Estimates, from a fitted model

Columns: ML-estimated Debye temperature θ_D [K]; ML-estimated volume per atom V₀ [Å³]; ML-estimated room-temperature thermal conductivity [W/m·K]; ML-estimated enthalpy of formation ΔH_f [eV/atom]
Pd2Sc, 289, 16.46, 33, -0.8
Ca0.2Sr0.8Pd3P, 233, 17.64, 16, -0.8
Fe0.9Ga0.1, 404, 12.18, 22, -0.05
Au0.4Ga1.6Ir, 241, 15.06, 13, -0.39
LaMg2Cu9, 305, 15.02, 40, -0.12
AlCaGe (P-6m2), 285, 22.8, 15, -0.52
BiRhSc (F-43m), 227, 20.4, 7.2, -0.79
DyPtTl, 182, 21.6, 11, -0.9
Ba3Ga2O9Ru, 369, 14.14, 2.0, -2.4
CrS3Si, 337, 19.18, 2.8, -0.9
Pd5SnTiZr, 259, 16.23, 8, -0.77
Mn2.96Be0.04Al0.91N, 493, 11.56, 9, -0.49
B3Gd2, 444, 14.38, 19, -0.59
V2.66Rh4.96Co0.04B2, 433, 12.06, 8, -0.43
Zn0.25Mg0.75Ag0.965Ni0.005Sb0.99, 210, 22.2, 4.7, -0.23
Cd2Nb, 275, 19.18, 23, 0.04